Output of a DFT surrogate for possibly hypothetical materials (not calculations)

1. intermetallic ScAg₃ [Pm-3m]: ML-DFT (r2SCAN) formation energy per atom -0.15 eV atom⁻¹
2. intermetallic Pd₆AgAl [P4/mmm]: ML-DFT (r2SCAN) bulk elastic modulus 171 GPa